# Predictions of a model fitted to DFT (not calculations)

With ML-r²SCAN with HSE06 band edges, we obtain for a substitutional B dopant (B_Si) in Si [Fd-3m, no. 227] (remark: further charges may be stable) an acceptor ionization energy (0/1-) of 0.05 eV.
Calculations on a substitutional Li impurity at the Mg site (Li_Mg) in MgSr2N2 [I4/mmm, no. 139] with ML-DD-RSH-CAM (remark: further charges may be stable) yield an acceptor ionization energy (0/1-) of 0.77 eV.